Surrogate-model predictions

Compound & Theory & Remark & Result \\
\hline
Sn (110) (I4₁/amd)/BaAu₂O₄ (110) (I4₁/a) junction & ML-predicted r2SCAN+rVV10 & this method failed a lab check: work of separation & separation work 2.09 J/m² \\
film of Rh (111) on LaScO₃ (100) & ML-predicted r2SCAN+rVV10 & this method failed a lab check: a work of adhesion's change between two substrates & ideal work of separation (W_sep) 1.64 J/m² \\
BeF₂ (101̄1) (P3₁21)/PbTe (110) (Fm3̄m) junction & ML-predicted r2SCAN+rVV10 & - & separation work 0.57 J/m² \\
P6422 TaSi2(10-10) on Pm-3m SmRh(100) & ML-predicted r2SCAN+rVV10 & - & separation work 4.46 J/m² \\